Machine-learning estimates, not calculations

L21 Co2FeAl(111) covered by α2-Ti3Al(0001) by ML-r2SCAN+rVV10 -> interfacial work of separation 4.77 J/m^2
monoclinic Lu2WO6(001) covered by cubic LaNi2(110) by ML-r2SCAN+rVV10 (remark: this method failed a lab check: work of separation) -> interfacial work of separation 2.36 J/m^2
Cmcm Fe3Al2Si4(010) on Cmc21 BaMgF4(010) by ML-r2SCAN+rVV10 (remark: this method failed a lab check: work of separation) -> interfacial work of separation 0.59 J/m^2
R-3m Bi3Se4(0001) on I4/mcm Ta2Ni(101) by ML-r2SCAN+rVV10 -> interfacial work of separation 3.24 J/m^2
Pm-3m TaIr3(110) on Fm-3m Ca(100) by ML-r2SCAN+rVV10 -> interfacial work of separation 3.14 J/m^2
P63/mmc ScTe(10-10) on P4/mmm MnAl(001) by ML-r2SCAN+rVV10 -> interfacial work of separation 1.09 J/m^2
F-43m CdS(110) on Pnma PbBi2S4(001) by ML-r2SCAN+rVV10 -> interfacial work of separation 0.54 J/m^2
monoclinic BiVO4(11-1) covered by hexagonal Nb3S4(10-10) by ML-r2SCAN+rVV10 (remark: this method failed a lab check: work of separation) -> interfacial work of separation 1.35 J/m^2
I-43d Y2C3(110) on F-43m AlAs(110) by ML-r2SCAN+rVV10 (remark: this method failed a lab check: work of separation) -> interfacial work of separation 1.71 J/m^2
orthorhombic Ca3SiO(100) covered by cubic CoSi2(110) by ML-r2SCAN+rVV10 (remark: this method failed a lab check: work of separation) -> interfacial work of separation 1.61 J/m^2
trigonal La2O3(0001) covered by hexagonal Na3Sb(10-10) by ML-r2SCAN+rVV10 -> interfacial work of separation 0.47 J/m^2
Ga(010) on TeO2(101) (paratellurite type) by ML-r2SCAN+rVV10 (remark: this method failed a lab check: a work of adhesion's change between two substrates) -> interfacial work of separation 0.63 J/m^2
cubic Rb2O(111) covered by hexagonal Ti2AlC(0001) by ML-r2SCAN+rVV10 (remark: this method failed a lab check: work of separation) -> interfacial work of separation 0.39 J/m^2
cubic TbHg(110) covered by orthorhombic ScGe(010) by ML-r2SCAN+rVV10 -> interfacial work of separation 1.88 J/m^2
Pnma BaI2(001) on R-3c NaNO3(0001) by ML-r2SCAN+rVV10 -> interfacial work of separation 0.46 J/m^2
hexagonal La(0001) covered by hexagonal Zr5Al3C(10-10) by ML-r2SCAN+rVV10 -> interfacial work of separation 2.43 J/m^2
trigonal Ho2O2Se(0001) covered by body-centered tetragonal In(001) by ML-r2SCAN+rVV10 (remark: this method failed a lab check: work of separation) -> interfacial work of separation 0.64 J/m^2
TiSi2(111) (Fddd) covered by hexagonal Ti3Se4(10-10) by ML-r2SCAN+rVV10 -> interfacial work of separation 1.52 J/m^2
tetragonal Mo5Si3(100) covered by monoclinic Hf2Te(100) by ML-r2SCAN+rVV10 -> interfacial work of separation 2.77 J/m^2
Pm-3m ZrRu(110) on I4/mmm In(101) by ML-r2SCAN+rVV10 -> interfacial work of separation 2.64 J/m^2
Pm-3m MgAg(100) on P4/mmm TiAlN2(001) [rock salt (100)] by ML-r2SCAN+rVV10 -> interfacial work of separation 1.5 J/m^2
orthorhombic BaCO3(100) covered by zircon-type HfSiO4(101) by ML-r2SCAN+rVV10 -> interfacial work of separation 0.88 J/m^2
half-Heusler TmNiSb(110) covered by NaCl-type ThGe(100) by ML-r2SCAN+rVV10 (remark: this method failed a lab check: work of separation) -> interfacial work of separation 1.94 J/m^2
Pnma Cr3C(001) on P42/mnm RuO2(101) by ML-r2SCAN+rVV10 -> interfacial work of separation 5.24 J/m^2